Output of a DFT surrogate.

When ordered Ba0.5Sr0.5Pr2Nd2O6 (R-3m) is calculated with ML-r2SCAN (remark: without LO-TO splitting), the maximum zone-center phonon frequency (no LO-TO splitting) is 509 1/cm.
We ran ML-r²SCAN+rVV10 on TiNF (Pmmn) (remark: without LO-TO splitting) and found that its maximum zone-center phonon frequency (no LO-TO splitting) is 749 1/cm.